Machine-learning estimates, not calculations

{"formula": "4H-SiC", "case": "nitrogen dopant on a carbon site adjacent to an antimony dopant on a carbon site (NC–SbC)", "xc": "ML-HSE06", "remark": "shallow levels aren't counted", "trap level E_t − E_v (2+/+) [eV]": 2.72}
{"formula": "ferroelectric orthorhombic HfO₂", "case": "molybdenum dopant on a hafnium site adjacent to a silicon dopant on a hafnium site (MoHf–SiHf)", "xc": "ML-predicted HSE06", "remark": "shallow levels aren't counted", "trap level E_t − E_v (3+/2+) [eV]": 0.56}
{"formula": "wurtzite GaN", "sg": "P6₃mc, no. 186", "case": "sulfur dopant on a nitrogen site adjacent to manganese at an interstitial site (S_N–Mnᵢ)", "xc": "ML-predicted HSE06", "association energy (energy cost of separating the pair) for (S_N–Mnᵢ)²⁺ from S_N⁺ + Mnᵢ⁺ [eV]": -0.64}
{"formula": "baddeleyite (ZrO₂)", "case": "copper dopant on a zirconium site adjacent to a zinc dopant on a zirconium site (CuZr–ZnZr)", "xc": "ML-estimated HSE06", "association energy (energy cost of separating the pair) for (Cu_Zr–Zn_Zr)⁻ from Cu_Zr⁻ + Zn_Zr⁰ [eV]": 1.19}